# A fitted model's guesses for possibly hypothetical materials

Na6UO6 (R-3m), Na and U on each other's sites, charge: 0
functional: ML-DFT (r2SCAN)
antisite pair formation energy (nearby sites): 4.60 eV

Y2S3 (Pnma, no. 62), interchange of one Y atom and one S atom, charge: 0
functional: ML-r2SCAN+rVV10
antisite pair formation energy (nearby sites): 7.66 eV

Cr3Si (Pm-3n, no. 223), interchange of one Si atom and one Cr atom, charge: 0
functional: ML-DFT (r2SCAN)
antisite pair formation energy (nearby sites): 2.66 eV

Al2(HPO3)3 (P63/m), H and O on each other's sites, charge: 0
functional: ML-r2SCAN+U
antisite pair formation energy (nearby sites): 2.88 eV

In4Ge2SeS (I-4, no. 82), interchange of one Ge atom and one S atom, charge: 0
functional: ML-DFT (r2SCAN)
antisite pair formation energy (nearby sites): 0.51 eV

RuPt3 (Pm-3m, no. 221), interchange of one Ru atom and one Pt atom, charge: 0
functional: ML-DFT (r2SCAN)
antisite pair formation energy (nearby sites): 0.17 eV

Sr6Zr2GaAsSe11 (P1, no. 1), interchange of one Zr atom and one Sr atom, charge: 0
functional: ML-DFT (r2SCAN)
antisite pair formation energy (nearby sites): 1.15 eV

stannite Cu2CdGeTe4, interchange of one Cd atom and one Cu atom, charge: 0
functional: ML-r2SCAN+rVV10
antisite pair formation energy (nearby sites): 0.22 eV

CoPd (C2/m, no. 12), interchange of one Pd atom and one Co atom, charge: 0
functional: ML-DFT (r2SCAN)
antisite pair formation energy (nearby sites): 0.23 eV

Fe3Co (P4/mmm, no. 123), interchange of one Co atom and one Fe atom, charge: 0
functional: ML-DFT (r2SCAN)
antisite pair formation energy (nearby sites): 0.04 eV

Ta4VSe8 (P63/mmc, no. 194), interchange of one Ta atom and one V atom, charge: 0
functional: ML-DFT (r2SCAN)
antisite pair formation energy (nearby sites): 1.33 eV

FeGe53 (F-43m, no. 216), interchange of one Ge atom and one Fe atom, charge: 0
functional: ML-DFT (r2SCAN)
antisite pair formation energy (nearby sites): 1.00 eV

monoclinic Gd2WO6, interchange of one Gd atom and one W atom, charge: 0
functional: ML-DFT (r2SCAN)
antisite pair formation energy (nearby sites): 3.12 eV

Ca2Au2Zn15 (R-3m, no. 166), interchange of one Au atom and one Zn atom, charge: 0
functional: ML-DFT (r2SCAN)
antisite pair formation energy (nearby sites): -0.15 eV

LiLaHfS4 (Pnma, no. 62), interchange of one La atom and one Li atom, charge: 0
functional: ML-r2SCAN+rVV10
antisite pair formation energy (nearby sites): 1.33 eV

Th4AlC3 (Pbca, no. 61), interchange of one Al atom and one Th atom, charge: 0
functional: ML-DFT (r2SCAN)
antisite pair formation energy (nearby sites): 2.95 eV

Ca2Pt4AgGe3 (P-4m2, no. 115), interchange of one Ca atom and one Pt atom, charge: 0
functional: ML-DFT (r2SCAN)
antisite pair formation energy (nearby sites): 2.30 eV

RaTiO3 (Pnma, no. 62), interchange of one Ti atom and one Ra atom, charge: 0
functional: ML-DFT (r2SCAN)
antisite pair formation energy (nearby sites): 5.17 eV

HgZn2Te3 (Fdd2), Hg and Zn on each other's sites, charge: 0
functional: ML-DFT (r2SCAN)
antisite pair formation energy (nearby sites): 0.03 eV

LaRu2Si2 (I4/mmm), Ru and Si on each other's sites, charge: 0
functional: ML-DFT (r2SCAN)
antisite pair formation energy (nearby sites): 3.90 eV

Cs2PuB2O7 (C2/c, no. 15), interchange of one Cs atom and one B atom, charge: 0
functional: ML-r2SCAN+U
antisite pair formation energy (nearby sites): 4.16 eV

Li2ZnS2 (P42/nmc, no. 137), interchange of one Li atom and one S atom, charge: 0
functional: ML-r2SCAN+rVV10
antisite pair formation energy (nearby sites): 4.60 eV

Zn2SnO4 (Fd-3m, no. 227), interchange of one Zn atom and one Sn atom, charge: 0
functional: ML-DFT (r2SCAN)
antisite pair formation energy (nearby sites): 1.04 eV

YIrPd3 (Pm-3m), Pd and Ir on each other's sites, charge: 0
functional: ML-DFT (r2SCAN)
antisite pair formation energy (nearby sites): 0.06 eV

C14 Laves phase ErRe2, interchange of one Re atom and one Er atom, charge: 0
functional: ML-DFT (r2SCAN)
antisite pair formation energy (nearby sites): 4.24 eV

NiPdAl (P-62m, no. 189), interchange of one Ni atom and one Pd atom, charge: 0
functional: ML-DFT (r2SCAN)
antisite pair formation energy (nearby sites): 0.08 eV

ZrSnTe (P4/nmm), Sn and Te on each other's sites, charge: 0
functional: ML-DFT (r2SCAN)
antisite pair formation energy (nearby sites): 1.91 eV

PtTi2O6 (P42/mnm, no. 136), interchange of one Ti atom and one Pt atom, charge: 0
functional: ML-DFT (r2SCAN)
antisite pair formation energy (nearby sites): -0.16 eV

La3Pd4Ge4 (Immm), Ge and Pd on each other's sites, charge: 0
functional: ML-DFT (r2SCAN)
antisite pair formation energy (nearby sites): 0.61 eV

HfWC2 (R-3m, no. 166), interchange of one W atom and one C atom, charge: 0
functional: ML-DFT (r2SCAN)
antisite pair formation energy (nearby sites): 9.86 eV

Ta4CuC (C2/m, no. 12), interchange of one C atom and one Cu atom, charge: 0
functional: ML-DFT (r2SCAN)
antisite pair formation energy (nearby sites): 3.17 eV

SnP2 (Pbam), P and Sn on each other's sites, charge: 0
functional: ML-r2SCAN+rVV10
antisite pair formation energy (nearby sites): 0.77 eV